# Machine-learning estimates for real and hypothetical materials

[ML-DFT (r2SCAN)] Pt₃Sb electrode on amorphous Al₂O₃ (remark: a learned potential made the glass; this method failed a lab check): EWF = 4.98 eV
[ML-DFT (r2SCAN)] crystalline MoTiN₂ electrode on amorphous HfO₂ (remark: a learned potential made the glass; this method failed a lab check): EWF = 3.83 eV
[ML-DFT (r2SCAN)] largely disordered Zr₃Ti electrode on amorphous HfO₂, interfacial oxygen 7 nm⁻² (remark: a learned potential made the glass; this method failed a lab check): EWF = 3.55 eV
[ML-DFT (r2SCAN)] CuTc electrode on amorphous ZrO₂ (remark: a learned potential made the glass; this method failed a lab check): EWF = 4.11 eV
[ML-DFT (r2SCAN)] largely disordered SiNb electrode on amorphous HfSiO₄, interfacial oxygen 2 nm⁻² (remark: a learned potential made the glass; this method failed a lab check): EWF = 4.52 eV
[ML-DFT (r2SCAN)] BaY electrode on amorphous Al₂O₃, interfacial oxygen 4.5 nm⁻² (remark: a learned potential made the glass; this method failed a lab check): EWF = 3.07 eV
[ML-DFT (r2SCAN)] Ti₃Be electrode on amorphous ZrO₂, interfacial oxygen 7 nm⁻² (remark: a learned potential made the glass; this method failed a lab check): EWF = 3.69 eV
[ML-DFT (r2SCAN)] crystalline Mo₃NbC₄ electrode on amorphous ZrO₂, interfacial oxygen 7 nm⁻² (remark: a learned potential made the glass; this method failed a lab check): EWF = 4.36 eV
[ML-DFT (r2SCAN)] OsRh electrode on amorphous SiO₂ (remark: a learned potential made the glass; this method failed a lab check): EWF = 4.55 eV
[ML-DFT (r2SCAN)] largely disordered NiZr electrode on amorphous HfO₂ (remark: a learned potential made the glass; this method failed a lab check): EWF = 3.61 eV
[ML-DFT (r2SCAN)] crystalline Mo₃ZrN₄ electrode on amorphous HfO₂, interfacial oxygen 4.5 nm⁻² (remark: a learned potential made the glass; this method failed a lab check): EWF = 4.88 eV
[ML-DFT (r2SCAN)] crystalline AuMo electrode on amorphous HfO₂ (remark: a learned potential made the glass; this method failed a lab check): EWF = 4.38 eV
[ML-DFT (r2SCAN)] CdRh on amorphous ZrO2 with 4.5 O/nm² between them (remark: a learned potential made the glass; this method failed a lab check): EWF = 5.06 eV
[ML-DFT (r2SCAN)] largely disordered BeCu electrode on amorphous HfO₂ (remark: a learned potential made the glass; this method failed a lab check): EWF = 3.78 eV
[ML-DFT (r2SCAN)] FeZn electrode on amorphous HfO₂ (remark: a learned potential made the glass; this method failed a lab check): EWF = 3.77 eV
[ML-DFT (r2SCAN)] crystalline VTaC₂ electrode on amorphous Al₂O₃ (remark: a learned potential made the glass; this method failed a lab check): EWF = 4.11 eV
[ML-DFT (r2SCAN)] Ti₃Sr electrode on amorphous Al₂O₃ (remark: a learned potential made the glass; this method failed a lab check): EWF = 3.22 eV
[ML-DFT (r2SCAN)] crystalline Hf₃WC₄ electrode on amorphous ZrO₂ (remark: a learned potential made the glass; this method failed a lab check): EWF = 3.89 eV
[ML-DFT (r2SCAN)] largely disordered Ti₃Tl electrode on amorphous Al₂O₃, interfacial oxygen 7 nm⁻² (remark: a learned potential made the glass; this method failed a lab check): EWF = 3.80 eV
[ML-DFT (r2SCAN)] crystalline ScTaC2 on amorphous ZrO2 with 4.5 O/nm² between them (remark: a learned potential made the glass; this method failed a lab check): EWF = 3.56 eV
[ML-DFT (r2SCAN)] crystalline RuW electrode on amorphous ZrO₂ (remark: a learned potential made the glass; this method failed a lab check): EWF = 4.14 eV
[ML-DFT (r2SCAN)] Zr₃Cu electrode on amorphous SiO₂ (remark: a learned potential made the glass; this method failed a lab check): EWF = 3.72 eV
[ML-DFT (r2SCAN)] Tc₃Ag electrode on amorphous ZrO₂ (remark: a learned potential made the glass; this method failed a lab check): EWF = 4.08 eV
[ML-DFT (r2SCAN)] crystalline CaAlN₂ electrode on amorphous Al₂O₃, interfacial oxygen 4.5 nm⁻² (remark: a learned potential made the glass; this method failed a lab check): EWF = 4.03 eV